Approximate values: calculated results with some random noise added.

Entry for migration of the Ca interstitial in Se2 W1 (#194, bulk 2H, +2 charge state) (remark: r2SCAN's barrier changed by -0.26 eV from the smaller supercell to the larger, so it may not be converged in the cell's size): approximate r2SCAN meta-GGA migration barrier within the (0 0 1) plane = about 1.33 eV.
Within the approximate r2SCAN meta-GGA approximation, the per-defect segregation energy for a (101̄4) ruthenium grain boundary (form 2) containing an interstitial oxygen impurity at position 2 takes the value about -2.08 eV.
With the approximate r2SCAN meta-GGA functional, the diffusion activation energy for Si migration by the vacancy mechanism in Au (Fm-3m, fcc, on Au's site, paired with a vacancy of Au) works out to about 0.60 eV.
Approximate r2SCAN meta-GGA | a Sn substitutional on Ga next to an O substitutional on N in wurtzite GaN (#186) | metastable (0/+1) defect level above the top of the valence band | about 2.13 eV
When a Zr substitutional on Si next to a Hf substitutional on Si in low quartz (SiO₂) is treated with approximate HSE06 hybrid DFT, the (0/+1) defect level above the top of the valence band is 0.9 eV.
The E_rel (N site, GaN interior, main interface site = 0) obtained with approximate r2SCAN meta-GGA for P in place of N at the interface of Al0.25Ga0.75N on GaN(0001) (2.85×10¹⁴ per cm²) is about 0.01 eV.
With the approximate r2SCAN meta-GGA functional, the metastable (+1/+2) defect level above the top of the valence band for a F substitutional on C next to a B substitutional on Si in 4H-SiC works out to 1.3 eV.
The approximate r2SCAN with HSE06 band edges result for the electron barrier height of YIr₂ on ZnO(101̄0) (remark: this method failed its lab check) is -0.3 eV.
Using approximate r2SCAN meta-GGA, we find that the solute segregation energy ΔE_seg referenced to a bulk-like site in Ge for Se substituting for Ge at the interface between GaAs and the Ge(110) substrate (1.46×10¹⁴ per cm²) is about -0.36 eV.
As for ruthenium containing dissolved gallium at 800 kelvin, the ΔG_seg (bulk → GB) with approximate r2SCAN meta-GGA comes out at -0.51 eV.
The value we adopt for the approximate r2SCAN+rVV10 unrelaxed work of adhesion of monolayer WSi2N4 on TiTe2 is about 0.06 J/m^2.
We consider C on Al's site next to Mg on Al's site in α-Al2O3 (R-3c), for which the approximate r2SCAN meta-GGA binding energy for (C_Al-Mg_Al)⁺¹ formed from C_Al⁺¹ + Mg_Al⁰ (energy released on pairing) is 1.02 eV.
Checked the approximate HSE06 hybrid DFT binding energy for E_F = E_v + E_g/2 (energy released on pairing) for Se at a substitutional site next to Ge at a substitutional site in diamond cubic Si and got about -0.3 eV.
The approximate r2SCAN meta-GGA functional places the site energy inside Si₀.₇₅Ge₀.₂₅ with respect to that inside Si for C_Ge or C_Si at the Si₀.₇₅Ge₀.₂₅/Si(110) interface (1.19×10¹⁴ per cm²) (remark: the alloy is an ordered stand-in) at 0.0 eV.
The approximate HSE06 hybrid DFT prediction for the binding energy for neutral pair from neutral constituents (energy released on pairing) of the F self-interstitial next to a Ca vacancy in cubic CaF₂ (remark: the host may rearrange around v_Ca(0)) is 1.0 eV.
